Machine-learning estimates, not calculations

According to ML-estimated HSE06, Ag on Si's site next to interstitial O in silicon (remark: shallow levels aren't counted) has a +1/0 level, VBM-referenced of 0.3 eV.
According to ML-predicted HSE06, one Li atom in place of a host Al atom in the first coordination shell of Zn substituting for Al in α-Al2O3 has an energy gain upon Li_Al(+1) + Zn_Al(+1) → Li_Al–Zn_Al(+2) of 0.11 eV.
At the ML-HSE06 level, La replacing a Hf atom paired with an extra, interstitial N atom in polar orthorhombic HfO2 (remark: shallow levels aren't counted) shows a thermodynamic +1/0 level above the valence band of 2.04 eV.
According to ML-estimated r2SCAN, the +2 state of Cd on C moving with a neighbouring V_C in SiC (4H) has a migration barrier of 4.71 eV.